Compound	Method	Remark	Ideal work of separation [J m-2]
cubic Mg$_3$NF$_3$(100) on a monoclinic Al$_2$O$_3$(100) substrate	ML-r2SCAN+rVV10	this method failed a lab check	1.80
tetragonal YSi$_2$(001) on an orthorhombic SnS(100) substrate	ML-r2SCAN+rVV10	this method failed a lab check	0.53
cubic Pb(111) on a rhombohedral InF$_3$(10$\bar{1}$4) substrate, fit 2	ML-r2SCAN+rVV10	this method failed a lab check	0.86
cubic ZrOS(110) on an orthorhombic LaScO$_3$(001) substrate	ML-r2SCAN+rVV10	this method failed a lab check	1.98